Rough figures, taken from calculations and perturbed at random.

According to approximate HSE, the (0/-1) acceptor level above the valence band for the N–C complex (N_B–C_B) in h-BN equals 4.49 eV.
For the interface segregation energy E_seg with respect to bulk Ge for Cu as an interstitial at the interface of Si0.5Ge0.5 on Ge(001) (0.78×10¹⁴ per cm²) (remark: another sort of site lies lower; the alloy is an ordered stand-in), the approximate r²SCAN value is about -0.40 eV.
If approximate r²SCAN is used for Hf on Al's site next to Si on Al's site in θ-Al2O3 (C2/m), the resulting (0/-1) acceptor level above the valence band is 5.54 eV.
Approximate HSE predicts the binding energy E_b for neutral pair from neutral constituents (isolated defects minus complex) for the Sr–Al complex (Sr_Hf–Al_Hf) in ordered Hf0.5Zr0.5O2 (Pc, an ordered alloy) (remark: the host may rearrange around Al_Hf–Sr_Hf(0)) to be 1.44 eV.
Entry for N incorporated on Ge or Si sites at the boundary between the Si0.5Ge0.5 layer and the underlying Si(111) (1.95×10¹⁴ per cm²) (remark: another sort of site lies lower; the alloy is an ordered stand-in): approximate r²SCAN energy on the Si site in the first atomic layer of Si0.5Ge0.5 relative to the main interface site = 0.0 eV.
The approximate r²SCAN prediction for the binding energy E_b for Ti_Mg⁺¹ + H_i⁺¹ -> (Ti_Mg-H_i)⁺² (isolated defects minus complex) of the H–Ti complex (H_i–Ti_Mg) in periclase (MgO) is about -0.3 eV.
Using approximate HSE, we find that the (+2/+1) double donor level below the conduction band for the vacancy–vacancy complex (V_Ti–V_O) in rutile TiO2 (P42/mnm) (remark: sensitive to the host's soft mode; the host may rearrange around v_O–v_Ti(+2); a lower state of v_O–v_Ti(+2) may be missing; the host may rearrange around v_O–v_Ti(+1)) is about 3.2 eV.
The approximate r²SCAN data give the segregation energy from bulk Si0.75Ge0.25 for H as an interstitial at the interface of Si on Si0.75Ge0.25(001) (1.66×10¹⁴ per cm²) (remark: the alloy is an ordered stand-in) as -0.04 eV.
Checked the approximate HSE relative energy (Ga site in bulk-like GaAs vs. main interface site) for Cd in place of Al or Ga at the interface of AlAs on GaAs(001) (1.56×10¹⁴ per cm²) and got -0.03 eV.
In this work, the (0 0 1) in-plane migration barrier for diffusion of interstitial Ta in AlN (P63mc, wurtzite, 2+ charge state, unpaired electrons: 1) at the approximate HSE level is about 1.62 eV.
When a Zn-site vacancy in sphalerite (ZnS) is treated with approximate HSE, the (0/-2) transition level below the conduction band is about 2.70 eV.
For the energy at the top of the highest solute-atom jump for In migration by the vacancy mechanism in Ag (Fm-3m, fcc, on Ag's site, paired with a vacancy of Ag), the approximate r²SCAN value is 0.6 eV.
Approximate r²SCAN predicts the lowest energy found at a separation of 4.04 Å relative to the nearest-neighbor pair (charge state -2) for the N–La complex (N_O–La_Hf) in hafnon (HfSiO4) to be -0.56 eV.
For the dopant segregation energy referenced to the bulk for substitutional As on Si site 1 of plane 4, with 4 Si nearest neighbors, in sample 1 of an amorphous Zr0.50Si0.50 contact to Si, the approximate r²SCAN (VASP, relaxed) value is about -0.59 eV.
In approximate r²SCAN, the segregation energy from bulk Si0.5Ge0.5 associated with H as an interstitial at the interface of Si0.5Ge0.5 on Ge(001) (1.55×10¹⁴ per cm²) (remark: the alloy is an ordered stand-in) is about 0.1 eV.
For the O–O complex (O_i–O_i) in hexagonal La2O3 (remark: the host may rearrange around O_i(+2)), the approximate PBE0 binding energy E_b for O_i⁰ + O_i⁺² -> (O_i-O_i)⁺² (isolated defects minus complex) is 0.0 eV.
If you need the binding energy E_b for F_O⁺¹ + Ge_Y⁻¹ -> (F_O-Ge_Y)⁰ (isolated defects minus complex) for F on O's site next to Ge on Y's site in cubic Y2O3 (Ia-3), approximate HSE gives about 1.05 eV.
The approximate PBE0 number for the (+2/+1) double donor level above the valence band of Mg on Al's site next to interstitial H in rhombohedral LaAlO3 (R-3c) is 0.43 eV.
